Estimates, from a fitted model

Sample: Al15InC12N8. Known ML-estimated band-gap energy: 1.67 eV.

Bear in mind that Cs2K6In2S7 has an ML-estimated energy gap of 3.16 eV.

Update: Rb2NbTlS4 ML-estimated band gap is 2.59 eV.

<!-- Al0.7Ga0.3P ML-estimated band-gap energy: 2.4 electronvolts -->